Machine-learning estimates, not calculations

AgLaOS(102) with a TiSi₂(001) (Fddd) overlayer; ML-r2SCAN+rVV10 (remark: this method failed a lab check: work of separation); work of separation 1.4 J/m²
P-3m1 Ni2In3(0001) on P6/mmm BaAg5(0001); ML-r2SCAN+rVV10; work of separation 1.9 J/m²
CdF₂(110) with a Re(101̄0) overlayer; ML-r2SCAN+rVV10 (remark: this method failed a lab check: work of separation); work of separation 1.6 J/m²
PbBrF(001) with a HoTe(100) overlayer; ML-r2SCAN+rVV10 (remark: this method failed a lab check: work of separation); work of separation 0.7 J/m²